ML-HSE06 hybrid DFT predicts that the HgCs2F4 (1 0 1) surface (space group I4/mmm, tetragonal) (from the bulk band edges) has an E_vac − E_VBM of 6.15 eV.